Approximate values: calculated results with some random noise added.

Result for Zn0.5Cd0.5Se/Hg0.1875Cd0.8125S0.875Se0.125 on InP(110), approximate HSE06 + spin-orbit coupling level, valence band offset E_v(first layer) − E_v(second layer): 0.4 eV.
Based on approximate HSE06 + spin-orbit coupling, the valence band offset E_v(first layer) − E_v(second layer) for the GaP/AlAs₁₋ₓPₓ (x = 0.5625) heterojunction grown on AlP(001) is estimated at 0.11 eV.
Approximate HSE06 + spin-orbit coupling predicts the valence band offset E_v(first layer) − E_v(second layer) for GaSb/Al0.125Ga0.875Sb on GaSb(110) to be -0.2 eV.
Property: valence band offset E_v(first layer) − E_v(second layer); system: the AlₓGa₁₋ₓN (x = 0.25)/AlN heterojunction grown on AlN(0001) (remark: this method failed a lab check: barrier for holes); approximate HSE06 + spin-orbit coupling value: 0.4 eV.
For the valence band offset E_v(first layer) − E_v(second layer) of the InₓAl₁₋ₓP (x = 0.1875)/GaP heterojunction grown on GaP(001), approximate HSE06 + spin-orbit coupling yields about -0.46 eV.
Q: What is the approximate HSE06 + spin-orbit coupling valence band offset E_v(first layer) − E_v(second layer) for the AlₓGa₁₋ₓAs (x = 0.3125)/In₀.₀₆₂₅Al₀.₅₆₂₅Ga₀.₃₇₅As₀.₇₅P₀.₂₅ heterojunction grown on GaAs(001)? A: about 0.32 eV.
The approximate dielectric-dependent hybrid + spin-orbit coupling functional places the valence band offset E_v(first layer) − E_v(second layer) for the β-AlGaO₃/β-AlₓIn₁₋ₓGaO₃ (x = 0.5) heterojunction grown on β-Ga₂O₃(010) (remark: this method failed a lab check: barrier for holes) at 0.00 eV.
